Properties predicted by machine learning for real and hypothetical materials.

We ran ML-r2SCAN+rVV10 shifted to the HSE06 gap on Rb$_2$KS$_6$ (space group I4$_1$/amd) and found that its E$_{onset}$ (direct absorption, α = 10/μm) is 2.65 eV.